Approximate values from a learned model.

Nb (niobium metal), dilute solid solution of manganese / ML-DFT (r2SCAN) / dissolution energy from the elemental solute 0.19 eV
Au [Fm-3m], dilute Ba solute / ML-DFT (r2SCAN) / dissolution energy from the elemental solute -0.27 eV